Estimated by a model fitted to DFT

* Mo(110)/SrO(001): ML-estimated r2SCAN+rVV10 (remark: this method failed a lab check: a work of adhesion's change between two substrates) reversible work per unit area to separate the interface into two free surfaces 1.1 J/m2
* Na2HgO2(001)/SnO2(110) stack: ML-estimated r2SCAN+rVV10 work per unit area to separate the interface into two free surfaces 0.6 J/m2
* TiSi2(111) (Fddd)/VNi3(001) stack: ML-estimated r2SCAN+rVV10 work per unit area to separate the interface into two free surfaces 4.5 J/m2
* TiC(100)/CsAu(110) stack: ML-estimated r2SCAN+rVV10 (remark: this method failed a lab check: work of separation) work per unit area to separate the interface into two free surfaces 0.7 J/m2
* Nb5B6(010)/AuSn4(010) stack: ML-estimated r2SCAN+rVV10 work per unit area to separate the interface into two free surfaces 3 J/m2
* 1T'-MoTe2(001)/MnPt(110) stack: ML-estimated r2SCAN+rVV10 work per unit area to separate the interface into two free surfaces 1.3 J/m2
* MoSi2(101)/Gd2O3(110) stack: ML-estimated r2SCAN+rVV10 (remark: this method failed a lab check: work of separation) work per unit area to separate the interface into two free surfaces 1.4 J/m2
* monoclinic MoO2(010)/PrMg(100) stack: ML-estimated r2SCAN+rVV10 work per unit area to separate the interface into two free surfaces 3.4 J/m2
* MnIr(110)/AlTi4N3(0001) stack: ML-estimated r2SCAN+rVV10 work per unit area to separate the interface into two free surfaces 5.3 J/m2
* TiAl3(001)/BaAl2O4(0001) stack: ML-estimated r2SCAN+rVV10 (remark: this method failed a lab check: work of separation) work per unit area to separate the interface into two free surfaces 1.6 J/m2
* Tm(10-11)/Ca3VN3(001) stack: ML-estimated r2SCAN+rVV10 (remark: this method failed a lab check: work of separation) work per unit area to separate the interface into two free surfaces 2.1 J/m2
* Ca2Si(001)/ZrS2(0001) stack: ML-estimated r2SCAN+rVV10 work per unit area to separate the interface into two free surfaces 1.1 J/m2
* P-4m2 InGaP2(112) [zincblende (110)] on P-4m2 InGaSb2(100) [zincblende (110)]: ML-estimated r2SCAN+rVV10 work per unit area to separate the interface into two free surfaces 0.7 J/m2
* ScB2(11-20)/cubic ZnS(100) stack: ML-estimated r2SCAN+rVV10 (remark: this method failed a lab check: work of separation) work per unit area to separate the interface into two free surfaces 1.9 J/m2
* MgNb2O6(100)/ZnFe2O4(111) stack: ML-estimated r2SCAN+rVV10 work per unit area to separate the interface into two free surfaces 0.9 J/m2
* NbAs(101)/CuInTe2(103) stack: ML-estimated r2SCAN+rVV10 (remark: this method failed a lab check: work of separation) work per unit area to separate the interface into two free surfaces 1.8 J/m2
* W(110) on Si-ended Mo3Si(110) (A15 structure): ML-estimated r2SCAN+rVV10 (remark: this method has passed no lab check, and failed one on pairs that react) reversible work per unit area to separate the interface into two free surfaces 4.4 J/m2
* Bi(0001)/Ti-terminated Ti3SiC2(0001): ML-estimated r2SCAN+rVV10 (remark: this method has passed no lab check, and failed one on pairs that react) reversible work per unit area to separate the interface into two free surfaces 2.2 J/m2
* Ta5B6(010)/MoC(10-10) stack: ML-estimated r2SCAN+rVV10 work per unit area to separate the interface into two free surfaces 5.4 J/m2
* cubic CdS(110)/GaAs(100) stack: ML-estimated r2SCAN+rVV10 work per unit area to separate the interface into two free surfaces 0.9 J/m2
* La2BiO2(103)/TlBr(110) stack: ML-estimated r2SCAN+rVV10 (remark: this method failed a lab check: work of separation) work per unit area to separate the interface into two free surfaces 0.6 J/m2
* bcc W(110)/K2S(110) stack: ML-estimated r2SCAN+rVV10 (remark: this method failed a lab check: work of separation) work per unit area to separate the interface into two free surfaces 1.1 J/m2
* B6O(0001)/PtF4(010) stack: ML-estimated r2SCAN+rVV10 work per unit area to separate the interface into two free surfaces 4.2 J/m2
* δ-NbN(100)/ZnGeAs2(110) stack: ML-estimated r2SCAN+rVV10 (remark: this method failed a lab check: work of separation) work per unit area to separate the interface into two free surfaces 1.3 J/m2
* Fm-3m Rb2TeCl6(110) on Pnma Sr3SiO(100): ML-estimated r2SCAN+rVV10 work per unit area to separate the interface into two free surfaces 1.4 J/m2
* CaZrO3(100)/Sb2Se3(100) stack: ML-estimated r2SCAN+rVV10 work per unit area to separate the interface into two free surfaces 0.6 J/m2
* MoSi2(001)/LiGa(100) stack: ML-estimated r2SCAN+rVV10 work per unit area to separate the interface into two free surfaces 2.2 J/m2
* TaSb2(10-1)/ZnPtF6(01-12) stack: ML-estimated r2SCAN+rVV10 (remark: this method failed a lab check: work of separation) work per unit area to separate the interface into two free surfaces 0.7 J/m2
* I41/amd MoB(001) on I4/mmm Ca4Bi2O(001): ML-estimated r2SCAN+rVV10 (remark: this method failed a lab check: work of separation) work per unit area to separate the interface into two free surfaces 1.2 J/m2
* TaN(10-10) (P-6m2)/AgGaSe2(103) stack: ML-estimated r2SCAN+rVV10 (remark: this method failed a lab check: work of separation) work per unit area to separate the interface into two free surfaces 0.6 J/m2
* Cu(110)/SiTe2(01-11) stack: ML-estimated r2SCAN+rVV10 work per unit area to separate the interface into two free surfaces 1.9 J/m2
* Mo3Si(111)/Pt2Si3(0001) stack: ML-estimated r2SCAN+rVV10 work per unit area to separate the interface into two free surfaces 4.3 J/m2